Properties predicted by machine learning for known or invented materials (not calculations).

According to ML-HSE06+SOC, the interface of InAs with InAsP (25% P) on InP(001) (remark: this method failed a lab check) has a valence-band offset (InAs minus InAs0.75P0.25) of 0.13 eV. At the ML-HSE06+SOC level, the interface of AlGaSb (37.5% Al) with In0.5Ga0.5As0.5Sb0.5 on InAs(001) (remark: this method failed a lab check) shows a valence-band offset (Al0.375Ga0.625Sb minus In0.5Ga0.5As0.5Sb0.5) of 0.11 eV. According to ML-HSE06+SOC, the interface of SiGe (34.375% Ge) with InGaP (50% In) on Si0.375Ge0.625(001) (remark: this method failed a lab check) has a valence-band offset (Si0.65625Ge0.34375 minus In0.5Ga0.5P) of 0.41 eV. According to ML-HSE06+SOC, In0.4375Ga0.5625As/Hg0.4375Zn0.5625Se0.8125Te0.1875 on InP(001) (remark: this method failed a lab check) has a valence-band offset (In0.4375Ga0.5625As minus Hg0.4375Zn0.5625Se0.8125Te0.1875) of 0.27 eV. At the ML-HSE06+SOC level, the interface of In0.875Ga0.125As0.875P0.125 with In0.4375Ga0.5625As0.375Sb0.625 on InAs(110) (remark: this method failed a lab check) shows a valence-band offset (In0.875Ga0.125As0.875P0.125 minus In0.4375Ga0.5625As0.375Sb0.625) of -0.48 eV. At the ML-HSE06+SOC level, ZnSe0.8125Te0.1875/Ge on GaAs(001) (remark: this method failed a lab check) shows a valence-band offset (ZnSe0.8125Te0.1875 minus Ge) of -1.13 eV. According to ML-HSE06+SOC, the interface of InGaSb (50% In) with In0.1875Al0.8125As0.5625Sb0.4375 on GaSb(001) (remark: this method failed a lab check) has a valence-band offset (In0.5Ga0.5Sb minus In0.1875Al0.8125As0.5625Sb0.4375) of 0.72 eV. According to ML-HSE06+SOC, the interface of AlGaP (62.5% Al) with AlGaP (37.5% Al) on AlAs0.0625P0.9375(001) (remark: this method failed a lab check) has a valence-band offset (Al0.625Ga0.375P minus Al0.375Ga0.625P) of -0.16 eV. According to ML-HSE06+SOC, the interface of InGaP (31.25% In) with GaAs0.625P0.125Sb0.25 on GaAs(110) (remark: this method failed a lab check) has a valence-band offset (In0.3125Ga0.6875P minus GaAs0.625P0.125Sb0.25) of -0.75 eV. At the ML-HSE06+SOC level, the interface of InAlP (87.5% In) with AlAsSb (62.5% Sb) on In0.125Ga0.875Sb(001) (remark: this method failed a lab check) shows a valence-band offset (In0.875Al0.125P minus AlAs0.375Sb0.625) of -0.32 eV. At the ML-HSE06+SOC level, the interface of InGaAs (87.5% In) with In0.8125Al0.1875As0.75Sb0.25 on In0.81Al0.19As(001) (remark: this method failed a lab check) shows a valence-band offset (In0.875Ga0.125As minus In0.8125Al0.1875As0.75Sb0.25) of -0.21 eV. At the ML-HSE06+SOC level, the interface of AlGaSb (6.25% Al) with AlGaSb (50% Al) on GaSb(001) (remark: this method failed a lab check) shows a valence-band offset (Al0.0625Ga0.9375Sb minus Al0.5Ga0.5Sb) of 0.20 eV. At the ML-HSE06+SOC level, GaSb/Al0.0625Ga0.9375Sb on In0.82Al0.18As(001) (remark: this method failed a lab check) shows a valence-band offset (GaSb minus Al0.0625Ga0.9375Sb) of 0.02 eV. According to ML-HSE06+SOC, In0.3125Al0.6875P/GaAs0.9375P0.0625 on GaAs(001) (remark: this method failed a lab check) has a valence-band offset (In0.3125Al0.6875P minus GaAs0.9375P0.0625) of -0.79 eV. According to ML-HSE06+SOC, the interface of In0.5Al0.1875Ga0.3125As with Al0.0625Ga0.9375As0.4375Sb0.5625 on InP(001) (remark: this method failed a lab check) has a valence-band offset (In0.5Al0.1875Ga0.3125As minus Al0.0625Ga0.9375As0.4375Sb0.5625) of -0.52 eV. At the ML-HSE06+SOC level, the interface of InGaSb (43.75% In) with InAs on GaSb(001) (remark: this method failed a lab check) shows a valence-band offset (In0.4375Ga0.5625Sb minus InAs) of 0.73 eV.